ML estimates for real and hypothetical materials (not simulated directly):

* Hf(0001)–NaCl(110) (rock salt structure) interface: ML-r²SCAN+rVV10 (remark: this method failed a lab check) work of separation 0.73 J/m2
* Pt3Ga in contact with amorphous HfO2: ML-DFT (r2SCAN) (remark: a learned potential made the glass; this method failed a lab check) effective work function (EWF) 4.76 eV
* La3Au2Ge2 (C2/m, no. 12), (010) face: ML-DFT (r2SCAN) E_surf 1.01 J/m2
* Al0.5625Ga0.4375As0.9375P0.0625/In0.375Ga0.625P heterojunction on GaAs(110): ML-HSE06 with spin–orbit coupling (remark: this method failed a lab check) valence band offset ΔE_v (positive if lower in In0.375Ga0.625P) 0.11 eV
* Mn3H2F8 (C2/m, no. 12): ML-r²SCAN+U predicted band gap 4.09 eV
* non-crystalline Y0.46Al0.43Si0.11O1.555: ML-DFT (r2SCAN) (remark: a learned potential made the glass) static relative permittivity 12.5
* TiN(100)/MgS(100): ML-r²SCAN+rVV10 with HSE06 band edges (remark: this method failed a lab check) electron injection barrier 0.90 eV
* Hg2TeBr2 (P-1, no. 2): ML-hybrid DFT (HSE06) formation energy from the elements -0.43 eV per atom
* CaZrSnS5 (P4_2/nmc, no. 137): ML-r²SCAN+rVV10 m_e* 0.38 m_e
* PdTi39N40 (I-4m2, no. 119): ML-DFT (r2SCAN) predicted band gap 0.00 eV
* Ac2OsO6 (C2/c, no. 15): ML-DFT (r2SCAN) bulk modulus B_0 104 GPa
* LaRhGe (Pnma), (101) surface: ML-RPBE CO adsorption energy (RPBE) -1.69 eV
* largely disordered Ni3Ru in contact with amorphous HfO2, with 7 interfacial O atoms per nm²: ML-DFT (r2SCAN) (remark: a learned potential made the glass; this method failed a lab check) effective work function (EWF) 5.59 eV
* Sc2W3O12 (scandium tungstate) (Pbcn, no. 60), scandium-site magnesium, in the growth that favours it most: ML-r²SCAN with HSE06 band edges (remark: further charges may be stable) defect formation energy at mid-gap 0.60 eV
* Al3Sr on amorphous ZrO2: ML-DFT (r2SCAN) (remark: a learned potential made the glass; this method failed a lab check) effective work function (EWF) 3.58 eV
* NiSi(111)/HfSe3(001): ML-r²SCAN+rVV10 with HSE06 band edges (remark: this method failed a lab check) electron injection barrier 0.22 eV